crystal	symmetry	method	result
Ba5Ge2P	I4/mcm	ML-r2SCAN	elastic constant (C66) 21.8 GPa
AlHfZn4	Pm-3m, No. 221	ML-r2SCAN	Debye temperature 351 K
CeIN2Sr	P21/m, No. 11	ML-r²SCAN with spin–orbit coupling	conduction spin splitting coefficient α 0.0000 eV Å
AlCoLa2Rh	P4/nmm, No. 129	ML-r2SCAN	elastic constant (C33) 81 GPa